Surrogate-model predictions

Calculations on a half-Heusler NbFeSb(110)/tetragonal CuGaS2(110) junction with ML-estimated r2SCAN+rVV10 yield an ideal work of separation of 1.5 J/m2.
Calculations on I41md NbAs(001) on Pa-3 RuS2(100) with ML-estimated r2SCAN+rVV10 (remark: this method failed a lab check: work of separation) yield an ideal work of separation of 3 J/m2.
Calculations on a cubic La(111)/hexagonal InGaO3(0001) junction with ML-estimated r2SCAN+rVV10 (remark: this method failed a lab check: work of separation) yield an ideal work of separation of 3.8 J/m2.
Calculations on a trigonal TiSe2(0001)/rhombohedral Al2O3(01-12) junction with ML-estimated r2SCAN+rVV10 (remark: this method failed a lab check: work of separation) yield an ideal work of separation of 0.4 J/m2.
Calculations on Ir(001)/M′-fergusonite-structured YTaO4(010) with ML-estimated r2SCAN+rVV10 (remark: this method failed a lab check: a work of adhesion's change between two substrates) yield an ideal work of separation of 1.1 J/m2.
Calculations on a TiSi2(010) (Cmcm)/tetragonal Ba2OTe(001) junction with ML-estimated r2SCAN+rVV10 (remark: this method failed a lab check: work of separation) yield an ideal work of separation of 0.9 J/m2.
With ML-estimated r2SCAN+rVV10, we obtain for a fcc Rh(111)/cubic K2SnCl6(111) junction (remark: this method failed a lab check: work of separation) an ideal work of separation of 0.8 J/m2.
Calculations on Cmcm Pd3Te2(010) on P63/mmc Tl(10-11) with ML-estimated r2SCAN+rVV10 yield an ideal work of separation of 1.4 J/m2.
With ML-estimated r2SCAN+rVV10, we obtain for a hexagonal BaAgP(0001)/cubic CeO2(111) junction an ideal work of separation of 0.8 J/m2.
Calculations on a MAX-phase Ti2AlN(0001)/cubic LiBr(100) junction with ML-estimated r2SCAN+rVV10 (remark: this method failed a lab check: work of separation) yield an ideal work of separation of 0.7 J/m2.
Calculations on R-3m NaYS2(10-14) on Pm-3m CsPbF3(110) with ML-estimated r2SCAN+rVV10 yield an ideal work of separation of 0.8 J/m2.
With ML-estimated r2SCAN+rVV10, we obtain for an A15 Nb3Au(110)/cubic MgPd(110) junction an ideal work of separation of 3 J/m2.
With ML-estimated r2SCAN+rVV10, we obtain for a rhombohedral KBrO3(11-20)/trigonal CaMg2N2(10-11) junction an ideal work of separation of 0.7 J/m2.
With ML-estimated r2SCAN+rVV10, we obtain for a rutile RuO2(101)/cubic Si(100) junction (remark: this method failed a lab check: work of separation) an ideal work of separation of 2.9 J/m2.
Calculations on Pb(111)/B-terminated CuAl2-structured Ta2B(001) with ML-estimated r2SCAN+rVV10 (remark: this method has passed no lab check, and failed one on pairs that react) yield an ideal work of separation of 1.8 J/m2.
Calculations on Mo(110)/matlockite-structured LaOBr(001) with ML-estimated r2SCAN+rVV10 (remark: this method failed a lab check: a work of adhesion's change between two substrates) yield an ideal work of separation of 0.6 J/m2.
Calculations on an orthorhombic AuSn4(001)/cubic CdF2(111) junction with ML-estimated r2SCAN+rVV10 (remark: this method failed a lab check: work of separation) yield an ideal work of separation of 0.4 J/m2.
With ML-estimated r2SCAN+rVV10, we obtain for a CsCl-type SmRh(110)/trigonal Co2AlSi2(0001) junction an ideal work of separation of 3.1 J/m2.
Calculations on a cubic SrMg(100)/monoclinic HfO2(10-1) junction with ML-estimated r2SCAN+rVV10 (remark: this method failed a lab check: work of separation) yield an ideal work of separation of 1.3 J/m2.
Calculations on Fddd RuAl2(111) on P-3m1 BaMg2Bi2(10-11) with ML-estimated r2SCAN+rVV10 yield an ideal work of separation of 1.4 J/m2.
With ML-estimated r2SCAN+rVV10, we obtain for Fm-3m Ac(100) on P63/mmc Ti2GaN(0001) an ideal work of separation of 2.5 J/m2.
With ML-estimated r2SCAN+rVV10, we obtain for an orthorhombic SrNbO3(010)/orthorhombic IrGe(011) junction an ideal work of separation of 2.3 J/m2.
With ML-estimated r2SCAN+rVV10, we obtain for a cubic LaMg(111)/orthorhombic CaSO4(001) junction (remark: this method failed a lab check: work of separation) an ideal work of separation of 0.6 J/m2.
Calculations on a cubic LaCd(110)/trigonal ZrS2(0001) junction with ML-estimated r2SCAN+rVV10 (remark: this method failed a lab check: work of separation) yield an ideal work of separation of 1.7 J/m2.
Calculations on a tetragonal Sn(110)/orthorhombic SrZnO2(001) junction with ML-estimated r2SCAN+rVV10 (remark: this method failed a lab check: work of separation) yield an ideal work of separation of 1 J/m2.
With ML-estimated r2SCAN+rVV10, we obtain for a monoclinic TiO(001)/fcc Pd(111) junction an ideal work of separation of 3.4 J/m2.
Calculations on Fm-3m LiI(111) on Cmc21 BaZnF4(110) with ML-estimated r2SCAN+rVV10 yield an ideal work of separation of 0.8 J/m2.
Calculations on a MAX-phase Ti2GaN(0001)/rhombohedral RbErS2(0001) junction with ML-estimated r2SCAN+rVV10 (remark: this method failed a lab check: work of separation) yield an ideal work of separation of 0.4 J/m2.
Calculations on Sc(0001)/fluorite-structured PbF2(111) with ML-estimated r2SCAN+rVV10 (remark: this method failed a lab check: a work of adhesion's change between two substrates) yield an ideal work of separation of 3.2 J/m2.
With ML-estimated r2SCAN+rVV10, we obtain for I4/mcm Hf2Ge(112) on Pbcn Mo2C(010) an ideal work of separation of 5.1 J/m2.
With ML-estimated r2SCAN+rVV10, we obtain for Pmmn CuTe(001) on P4/mbm Ta3B2(100) an ideal work of separation of 1.8 J/m2.
Calculations on Rh(111)/rock salt-structured NbN(001) with ML-estimated r2SCAN+rVV10 (remark: this method has passed no lab check, and failed one on pairs that react) yield an ideal work of separation of 3.7 J/m2.